AlCuPb2Te4 (I-4), temperature: 300 by ML-r²SCAN => mean lattice thermal conductivity with one isotope of each element at 300 K by the Boltzmann equation in r2SCAN 1.3 W/(m K)
monolayer InSe supported on Cu(100) by ML-r²SCAN+rVV10 with HSE06 band edges (remark: this method failed a lab check) => electron barrier 0.2 eV
GeI6Mn2 (P-31m) by ML-r²SCAN+U+rVV10 => predicted band gap 2.8 eV
Au6BFe15In3Nb3S9 (P4/mmm) by ML-r²SCAN => formation energy -0.3 eV per atom
Mg(0001)/WB(112) stack by ML-r²SCAN+rVV10 (remark: this method failed a lab check) => work of separation 2.4 J/m²
KNaTe (Pnma), Se on Te's site by an ML model of the study of a defect (r²SCAN+rVV10, against HSE06's band edges) (remark: further charges may be stable) => defect's formation energy in mid-gap, under the growth that favours it 0.1 eV
O8SnTi3 (P-421m), Zn interstitial (Zn_i) by an ML model of the study of a defect (r²SCAN, against HSE06's band edges) (remark: further charges may be stable) => defect's formation energy in mid-gap, under the growth that favours it -0.9 eV
AlCu8Si2(123) surface (Immm) by ML-r²SCAN => adsorption energy of H by r2SCAN -0.3 eV
spinel magnesium cobaltite, temperature: 300 by ML-r²SCAN => mean lattice thermal conductivity with one isotope of each element at 300 K by the Boltzmann equation in r2SCAN 71 W/(m K)
non-crystalline Si24.7Ge8.7O66.7 by ML-r²SCAN (remark: a learned potential made the glass) => static dielectric constant 4.2
a-BTbO3/4H-SiC interface by ML-r²SCAN with hybrid band edges (remark: a learned potential made the glass; this method failed a lab check; 4f levels left out) => electron barrier 1.3 eV
Ba2In2P4Zn (C2/m) by ML-r²SCAN+rVV10 => hole mass 0.6 m_e
CrTi23O48 (Cm) by ML-r²SCAN => mean electron effective mass 14 electron masses
AgIr3 (R-3m) by ML-r²SCAN => bulk modulus 267 GPa
P2Ru4Si10Th (C2/m) by ML-r²SCAN => predicted band gap 0.1 eV
Cu(Sc) alloy at 900 K by ML-r²SCAN => free energy of segregation to grain boundaries -0.8 eV
MoO3 (R-3c) by ML-r²SCAN => electronic permittivity 9
BeCP2(102) surface (I-42d) by ML-r²SCAN => ionization potential 5.4 eV
In26LiP26W (Cm) by ML-r²SCAN => static dielectric constant 14
a-Hf0.7B0.3O1.85/GaAs interface by ML-r²SCAN with hybrid band edges (remark: a learned potential made the glass; this method failed a lab check) => electron barrier 2.4 eV
Cu3PSSe3(110) surface (Cm), from the bulk band edges by ML-HSE => ionization potential 5.3 eV
Fe2RbSe3 (Cmcm) by ML-r²SCAN+rVV10 (remark: without LO-TO splitting) => highest zone-center phonon frequency 316 cm⁻¹
Bi7Cu16TaO32 (C2) by ML-r²SCAN+U => shear modulus 55 GPa
CuAu(101) on Y2SiO5(−111) (X2 oxyorthosilicate structure) by ML-r²SCAN+rVV10 with HSE06 band edges => electron barrier 3.4 eV